# Machine-learning estimates for possibly hypothetical materials (not first-principles results)

[ML-r²SCAN shifted to the HSE06 gap] KNd(SO4)2 [P-1]: birefringence at 589 nm = 0.036